# Predictions of a model fitted to DFT for possibly hypothetical materials

Crystal, Symmetry, Case, Method, Remark, Result
HC7Br2OF7, Cmc21, -, ML-HSE06, -, estimated band gap 4.95 eV
HfSZr2, C2/c, (33-1) surface, ML-r2SCAN, -, workfunction 3.55 eV
EuTa2TiC4, Pmma, -, ML-r2SCAN, -, estimated band gap 0.00 eV
aluminum titanium yttrium oxide glass (Al0.58Ti0.27Y0.15O1.635), -, -, ML-r2SCAN+rVV10, a learned potential made the glass, density ρ 3.77 g/cm³